Approximate values from a learned model (not calculations).

We ran ML-r2SCAN with HSE06 band edges on the H interstitial in Bi1 Rh1 S1 in No. 198 (remark: further charges may be stable) and found that its ε(+/0) − E_v is 0.90 eV.

When a Se dopant on an O site in C1 O3 Pb1 in No. 62 is calculated with ML-hybrid DFT (HSE06) (remark: further charges may be stable), the ε(+/0) − E_v is 1.14 eV.